amorphous Ti-Te-O (cation ratio Ti:Te = 80:20) / ML-r2SCAN+rVV10 (remark: a learned potential made the glass) / Young's modulus 95 GPa
amorphous Fe43Co15B22Mo20 / ML-r2SCAN meta-GGA (remark: a learned potential made the glass; the modulus is about 15% above a fully relaxed glass's) / Young's modulus 185 GPa
amorphous SiCN (atomic ratio Si:C:N = 74:6:20, 2.599 g/cm3) / ML-r2SCAN+rVV10 (remark: a learned potential made the glass) / Young's modulus 156 GPa
amorphous Hf59Ta29P12 / ML-r2SCAN meta-GGA (remark: a learned potential made the glass; the modulus is about 15% above a fully relaxed glass's) / Young's modulus 122 GPa
amorphous Ge–As–Te–Se (46 at.% Ge, 9 at.% As, 33 at.% Te and 12 at.% Se) / ML-r2SCAN+rVV10 (remark: a learned potential made the glass) / Young's modulus 30.5 GPa
amorphous Hf63Zr23Mg14 oxide / ML-r2SCAN+rVV10 (remark: a learned potential made the glass) / Young's modulus 145 GPa
amorphous Hf–B–P (6 at.% Hf, 74 at.% B and 20 at.% P) / ML-r2SCAN meta-GGA (remark: a learned potential made the glass; the modulus is about 15% above a fully relaxed glass's) / Young's modulus 184 GPa
amorphous SiBON (35.1 at.% Si, 3.1 at.% B, 35.9 at.% O and 26 at.% N) / ML-r2SCAN+rVV10 (remark: a learned potential made the glass) / Young's modulus 134 GPa
amorphous Sn74Zn21Ge5 oxide / ML-r2SCAN+rVV10 (remark: a learned potential made the glass) / Young's modulus 121 GPa
amorphous Ca–Cu–Mg (65 at.% Ca, 24 at.% Cu and 11 at.% Mg) / ML-r2SCAN meta-GGA (remark: a learned potential made the glass; the modulus is about 15% above a fully relaxed glass's) / Young's modulus 22.3 GPa
amorphous Ga–As–Te (12 at.% Ga, 19 at.% As and 69 at.% Te) / ML-r2SCAN+rVV10 (remark: a learned potential made the glass) / Young's modulus 20.9 GPa
amorphous Mo–Si–P (48 at.% Mo, 27 at.% Si and 25 at.% P) / ML-r2SCAN meta-GGA (remark: a learned potential made the glass; the modulus is about 15% above a fully relaxed glass's) / Young's modulus 189 GPa
amorphous Ni80Sn20 oxide / ML-r2SCAN+rVV10 (remark: a learned potential made the glass) / Young's modulus 113 GPa
amorphous hafnium aluminum calcium oxide (Al/(Hf+Al+Ca) = 0.19, Ca/(Hf+Al+Ca) = 0.14) / ML-r2SCAN+rVV10 (remark: a learned potential made the glass) / Young's modulus 136 GPa
amorphous titanium barium oxide (Ba/(Ti+Ba) = 0.1) / ML-r2SCAN+rVV10 (remark: a learned potential made the glass) / Young's modulus 109 GPa
amorphous Al–Sn–S (9 at.% Al, 7 at.% Sn and 84 at.% S) / ML-r2SCAN+rVV10 (remark: a learned potential made the glass) / Young's modulus 16.0 GPa
amorphous Si-Sn-O (cation ratio Si:Sn = 87:13) / ML-r2SCAN+rVV10 (remark: a learned potential made the glass) / Young's modulus 67 GPa
amorphous Zr–Fe–B (56 at.% Zr, 18 at.% Fe and 26 at.% B) / ML-r2SCAN meta-GGA (remark: a learned potential made the glass; the modulus is about 15% above a fully relaxed glass's) / Young's modulus 105 GPa
amorphous tin niobium indium oxide (Nb/(Sn+Nb+In) = 0.23, In/(Sn+Nb+In) = 0.17) / ML-r2SCAN+rVV10 (remark: a learned potential made the glass) / Young's modulus 114 GPa
amorphous In-Zn-O (cation ratio In:Zn = 58:42) / ML-r2SCAN+rVV10 (remark: a learned potential made the glass) / Young's modulus 103 GPa
amorphous Bi–C–N (43 at.% Bi, 44 at.% C and 13 at.% N, 2.042 g/cm3) / ML-r2SCAN+rVV10 (remark: a learned potential made the glass) / Young's modulus 52.4 GPa
amorphous aluminum zirconium lanthanum oxide (Zr/(Al+Zr+La) = 0.31, La/(Al+Zr+La) = 0.13) / ML-r2SCAN+rVV10 (remark: a learned potential made the glass) / Young's modulus 129 GPa
amorphous silicon yttrium oxide (Y/(Si+Y) = 0.05) / ML-r2SCAN+rVV10 (remark: a learned potential made the glass) / Young's modulus 68 GPa
amorphous Si53B28P19 oxide / ML-r2SCAN+rVV10 (remark: a learned potential made the glass) / Young's modulus 49.9 GPa
amorphous Ge–Sb–Te–Se (51 at.% Ge, 13 at.% Sb, 16 at.% Te and 20 at.% Se) / ML-r2SCAN+rVV10 (remark: a learned potential made the glass) / Young's modulus 37.1 GPa
amorphous AlCaBaON (23.1 at.% Al, 20.3 at.% Ca, 3.8 at.% Ba, 41.2 at.% O and 11.6 at.% N) / ML-r2SCAN+rVV10 (remark: a learned potential made the glass) / Young's modulus 97 GPa
amorphous magnesium silicon oxide (Si/(Mg+Si) = 0.45) / ML-r2SCAN+rVV10 (remark: a learned potential made the glass) / Young's modulus 101 GPa
amorphous Si56Mg33La11 oxynitride with 22% N / ML-r2SCAN+rVV10 (remark: a learned potential made the glass) / Young's modulus 111 GPa
amorphous Sr46Al40Hf10Y4 oxynitride with 22% N / ML-r2SCAN+rVV10 (remark: a learned potential made the glass) / Young's modulus 87 GPa
amorphous Ni52Ta48 oxide / ML-r2SCAN+rVV10 (remark: a learned potential made the glass) / Young's modulus 101 GPa
amorphous In60Zn20Ga12Sn8 oxide / ML-r2SCAN+rVV10 (remark: a learned potential made the glass) / Young's modulus 109 GPa
amorphous Co–C (8 at.% Co and 92 at.% C, 3.311 g/cm3) / ML-r2SCAN+rVV10 (remark: a learned potential made the glass) / Young's modulus 696 GPa